Surrogate-model predictions

| crystal | method | remark | work of separation [J/m²] |
|---|---|---|---|
| LaSb(100)/GaPO₄(10-12) interface | ML-predicted r2SCAN+rVV10 | this method failed a lab check: work of separation | 1.65 |